{"formula": "Mg3ScN3", "sg": "P4/mmm", "case": "interstitial Mg, in the growth that favours it most", "xc": "ML-r2SCAN with HSE06 band edges", "remark": "further charges may be stable", "defect formation enthalpy with the Fermi energy at midgap [eV]": 2.2}
{"formula": "TaNb4InB4Mo2", "sg": "R3m", "xc": "ML-r2SCAN", "remark": "without LO-TO splitting", "highest phonon wavenumber at q = 0 (without LO–TO splitting) [cm-1]": 610}